| compound | space group | case | method | remark | result |
|---|---|---|---|---|---|
| Ge4NaO2 | Cmcm | - | ML-r2SCAN | - | predicted bandgap 0.0 eV |
| YTiGe4 | Amm2 | - | ML-r2SCAN | - | electrical resistivity at 300 K 34 uOhm cm |
| cubic Np₄Ru₇Sb₆(110) surface | Im3̄m | - | ML-r2SCAN | - | surface energy 1.4 J m-2 |
| SmNiGe | Pnma | (110) surface | ML-r2SCAN | - | surface energy 1.3 J m-2 |
| CaPt3Ge | P4mm | - | ML-r2SCAN | - | modulus of rigidity 53 GPa |
| monoclinic O₄WZr(101̄) surface | P2₁ | - | ML-RPBE | - | RPBE ΔE_ads(*O) -0.9 eV |
| BL LaCl₃ | - | - | ML-r2SCAN+rVV10 | this method failed a lab check | energy per unit area required to separate the layers 0.31 J m-2 |
| orthorhombic Ge₃TaTe₄Ti₂₄ | Pmna | - | ML-r2SCAN | - | bulk modulus 120 GPa |
| trigonal HfP₂Zn | P3m1 | - | ML-DD-r2SCANH with spin-orbit coupling | - | predicted bandgap 0.7 eV |
| As₀.₅₄S₀.₃₆Sb₀.₁ glass | - | - | ML-r2SCAN+D3 | a learned potential made the glass | ΔE_f 0.0 eV/atom |
| monoclinic Br₃CdH₈O₂Sb | P2₁/c | - | ML-r2SCAN+rVV10 | - | predicted bandgap 3.1 eV |
| monoclinic Be₃CuSe₂Te₃Tm | Cc | antisite tellurium on the beryllium sublattice (TeBe), in the growth that favours it most | ML-r2SCAN+rVV10 with HSE06 band edges | further charges may be stable | formation energy (E_F = E_g/2) 2.4 eV |
| (Ce,La)O_x-inserted amorphous SiO₂/HfO₂ (inserted cations: 75% Ce, 25% La) | - | - | ML-r2SCAN | a learned potential made the glass; this method failed a lab check; the HfO2 is largely crystalline | threshold voltage shift -0.51 V |
| hexagonal MgSc₂Se₄ | P6₃mc | neutral selenium vacancy (VSe), Se-rich | ML-r2SCAN+rVV10 | - | defect formation energy 4.2 eV |
| tetragonal AlGe₃O₁₆V₈ | P4̄m2 | - | ML-r2SCAN | - | predicted bandgap 0.0 eV |
| Rb2Ba2(SO4)3 | P213 | - | ML-r2SCAN | without LO-TO splitting | highest phonon wavenumber at q = 0 (without LO–TO splitting) 1178 cm-1 |